Output of a DFT surrogate for materials that may not exist (not first-principles results).

[an ML model of a learned potential] amorphous As21Ge12Te67: mass per unit volume = 5.3 g cm⁻³
[an ML model of a learned potential] amorphous germanium-selenium (68 at.% Ge and 32 at.% Se): mass per unit volume = 4.7 g cm⁻³
[an ML model of a learned potential] amorphous antimony-selenium-sulfur (12 at.% Sb, 51 at.% Se and 37 at.% S): mass per unit volume = 3.7 g cm⁻³
[an ML model of a learned potential] amorphous Ta14.2Si14.2Ti2.5O69: mass per unit volume = 4.4 g cm⁻³
[an ML model of a learned potential] amorphous germanium-arsenic-selenium (18 at.% Ge, 9 at.% As and 73 at.% Se): mass per unit volume = 4.0 g cm⁻³
[an ML model of a learned potential] amorphous Si82Ti13La5 oxide: mass per unit volume = 2.5 g cm⁻³
[an ML model of a learned potential] amorphous Si90Sc10 oxynitride with 12% N: mass per unit volume = 2.4 g cm⁻³
[an ML model of a learned potential] amorphous Si33.9Sr2.7Ti1.5O39N22.9: mass per unit volume = 2.8 g cm⁻³
[an ML model of a learned potential] amorphous Ge23.4Sr16.3O54.9N5.4: mass per unit volume = 4.1 g cm⁻³
[an ML model of a learned potential] amorphous gallium-arsenic-sulfur (19 at.% Ga, 26 at.% As and 55 at.% S): mass per unit volume = 3.3 g cm⁻³
[an ML model of a learned potential] amorphous antimony-tellurium (27 at.% Sb and 73 at.% Te): mass per unit volume = 6.1 g cm⁻³
[an ML model of a learned potential] amorphous Sr25.5Si16.3O58.2: mass per unit volume = 3.8 g cm⁻³
[an ML model of a learned potential] amorphous gallium-tellurium-selenium (17 at.% Ga, 48 at.% Te and 35 at.% Se): mass per unit volume = 5.2 g cm⁻³
[an ML model of a learned potential] amorphous La36Si33Ta23Y8 oxide: mass per unit volume = 5.5 g cm⁻³
[an ML model of a learned potential] amorphous Ge11S58Se31: mass per unit volume = 2.8 g cm⁻³
[an ML model of a learned potential] amorphous germanium-tellurium (22 at.% Ge and 78 at.% Te): mass per unit volume = 5.4 g cm⁻³
[an ML model of a learned potential] amorphous Mg21.5Si14.9Al5O58.7: mass per unit volume = 2.7 g cm⁻³
[an ML model of a learned potential] amorphous boron-tellurium (73 at.% B and 27 at.% Te): mass per unit volume = 4.2 g cm⁻³
[an ML model of a learned potential] amorphous silicon-tellurium (23 at.% Si and 77 at.% Te): mass per unit volume = 4.7 g cm⁻³
[an ML model of a learned potential] amorphous germanium-silicon-tellurium-selenium (23 at.% Ge, 25 at.% Si, 31 at.% Te and 21 at.% Se): mass per unit volume = 4.3 g cm⁻³
[an ML model of a learned potential] amorphous gallium-arsenic-sulfur (12 at.% Ga, 31 at.% As and 57 at.% S): mass per unit volume = 3.2 g cm⁻³
[an ML model of a learned potential] amorphous Si20.7Mg9.6Ta5.3O64.3: mass per unit volume = 3.3 g cm⁻³
[an ML model of a learned potential] amorphous gallium-arsenic-sulfur (10 at.% Ga, 53 at.% As and 37 at.% S): mass per unit volume = 3.8 g cm⁻³
[an ML model of a learned potential] amorphous gallium-aluminum-germanium-antimony-sulfur (33 at.% Ga, 12 at.% Al, 7 at.% Ge, 40 at.% Sb and 8 at.% S): mass per unit volume = 4.9 g cm⁻³
[an ML model of a learned potential] amorphous Si66Al30Y4 oxynitride with 26% N: mass per unit volume = 2.8 g cm⁻³
[an ML model of a learned potential] amorphous Te51Ti49 oxide: mass per unit volume = 4.5 g cm⁻³
[an ML model of a learned potential] amorphous Si13.9Ti13Ta5.5O67.6: mass per unit volume = 3.7 g cm⁻³
[an ML model of a learned potential] amorphous Al26.4Ge6.2Sc6.2O61.2: mass per unit volume = 3.3 g cm⁻³
[an ML model of a learned potential] amorphous germanium-tellurium-selenium (31 at.% Ge, 17 at.% Te and 52 at.% Se): mass per unit volume = 4.3 g cm⁻³
[an ML model of a learned potential] amorphous Sn78Ta22 oxynitride with 9% N: mass per unit volume = 5.3 g cm⁻³
[an ML model of a learned potential] amorphous Si22.6La8.3Ti3.8O65.3: mass per unit volume = 3.4 g cm⁻³
[an ML model of a learned potential] amorphous As16Sb13Si6S65: mass per unit volume = 3.0 g cm⁻³